Surrogate-model predictions for known or invented materials

## Sn3Cu4Ca2Ge in P-4m2
ML-DFT-r2SCAN results
Im ε_inter at ħω = 2 eV: 7.0

## Si10Ga3Sb3 in P-62m
ML-DFT-r2SCAN results
Im ε_inter at ħω = 2 eV: 13.2

## Ga2Mg5Sc in Immm
ML-DFT-r2SCAN results
Im ε_inter at ħω = 2 eV: 28.2

## Au2La5Si in I4/mcm
ML-DFT-r2SCAN results
Im ε_inter at ħω = 2 eV: 15.4

## In5Y in Cmmm
ML-DFT-r2SCAN results
Im ε_inter at ħω = 2 eV: 25.5

## Zn2Al2Sc2CaBa in Pmc2_1
ML-DFT-r2SCAN results
Im ε_inter at ħω = 2 eV: 17.0

## NbAl2Si3Pd15 in Cmmm
ML-DFT-r2SCAN results
Im ε_inter at ħω = 2 eV: 27.7

## SnIn4Rb3 in Cmcm
ML-DFT-r2SCAN results
Im ε_inter at ħω = 2 eV: 18.7

## Ga2ZnPt2 in P-3m1
ML-DFT-r2SCAN results
Im ε_inter at ħω = 2 eV: 11.1

## BiInCa2Sb in P2_1/m
ML-r²SCAN+rVV10 results
Im ε_inter at ħω = 2 eV: 12.3

## Nb2TiTa6Sc2Si2B6 in Pmm2
ML-DFT-r2SCAN results
Im ε_inter at ħω = 2 eV: 20.3

## Mn2RhBa3 in P4/mmm
ML-DFT-r2SCAN results
Im ε_inter at ħω = 2 eV: 11.8